Compound & Symmetry & Method & Highest infrared-active longitudinal optical mode frequency [cm-1] \\
\hline
Ag4 Ge6 Mg3 Na8 Se18 & C2 & ML-r²SCAN & 317 \\
Ag2 Mo1 S2 Se2 & C2/m & ML-r2SCAN and r2SCAN+rVV10 & 440 \\
Mn(AsF6)2 & P-1 & ML-r2SCAN+rVV10 and r2SCAN & 782 \\
Ag1 K1 Se3 U1 & Cmcm & ML-r2SCAN+rVV10 and HSE06 & 204 \\
Sc3Al3Zn3CrP4O23 & R3m & ML-r2SCAN+U and HSE06 & 1152 \\
Na1 S2 Y1 & R-3m & ML-r²SCAN & 329 \\
O8 Sr1 V2 Zr1 & C2/m & ML-r²SCAN & 1000 \\
Cd1 N2 Si1 & Pbcn & ML-r²SCAN & 1019 \\